Dy2HfO5 (space group P-1), interstitial H, at the chemical potential limit most favorable to the defect; ML-r²SCAN+rVV10 with HSE06 band edges (remark: further charges may be stable); formation energy with Fermi level in mid gap 0.91 eV
ZnCdAs2P2 (space group I212121); ML-HSE06 hybrid DFT; predicted band gap 1.47 eV
non-crystalline Si–La–Ba–O (24.7 at.% Si, 9.5 at.% La, 1.1 at.% Ba and 64.7 at.% O); ML-r²SCAN+rVV10 (remark: a learned potential made the glass); density 3.68 g/cm³
Sr2LuF7 (space group P21/c), (102) slab; ML-r2SCAN meta-GGA; ionization potential 8.11 eV
Pm-3m TiRu(111) on P63mc GaN(10-10); ML-r²SCAN+rVV10 with HSE06 band edges (remark: this method failed a lab check); electron barrier 0.94 eV
carbon (space group P63/mmc), Al in dilute solid solution; ML-r²SCAN+rVV10; heat of solution from its element 6.03 eV
YPd4Au3O12 (space group Im-3); ML-r2SCAN meta-GGA; shear modulus 56 GPa
Ce4Si3S12 (space group R3c), (11-20) slab; ML-RPBE; adsorption energy of O by RPBE -0.24 eV